Estimates, from a fitted model

Columns: ML-estimated bandgap [eV]; ML-estimated Debye characteristic temperature [kelvin]; ML-estimated point of fusion [K]
Sm3FeAlS7 (P63) | 1.45 289 1643
Li13As4N10Cl3 | 3.95 490 1111
Yb2Na5In9S19 | 2.08 248 1292
Ba3Sc2SO9 | 4.56 471 1971
K3Mo2O6F3 | 3.93 255 825
Li3PSeS3 | 3.19 296 958
Y0.5Al0.5N | 3.69 549 2161
Ir4BrI0.05Cl2.95O4 | 1.58 193 1131
Mg3As1.6P0.4 | 1.58 360 1660
LiRbMoO4 (Fd-3m) | 4.42 264 1067
Nd2CoCO6 | 3.01 419 1725
Pr2PbS2Te2 (R-3m) | 1.04 198 1537
MgCr0.9Rh1.1O4 (Fd-3m) | 2.16 508 2114
Zn2Si2C | 1.18 508 1222
TcIn6Ag7Sn3O22 | 2.48 321 1350
Sr0.92ScZn0.08CuS3 | 2.18 334 1519
Al0.92In0.08N | 5.14 844 2417
In32Rh6Se21 | 0.88 197 1046
Fe2ZrCu2Se5 | 0.80 223 1244
SrIn2Se4 | 2.38 196 1246
Ho0.995Ce0.005AsO4 | 5.83 442 1960
HfFe3Te2Cl6 | 1.83 172 896
Hf0.9S2Sn0.1 | 1.84 231 1629
AsSeBr | 2.02 153 516
KYGeSe4 (P21) | 2.25 189 1157
Ge0.03Pb0.97Se0.95S0.05 | 0.25 168 1272
Zn2NbAs3 | 0.87 274 1266
Eu3As4S9 | 1.67 225 998
Cs2HgSn3Te8 | 1.14 121 806
Cr3Cs2Mo2O16 | 1.97 224 770
CuCdCr4O8 (F-43m) | 2.05 481 1995
Na2Cd(SiSe3)2 | 2.69 187 918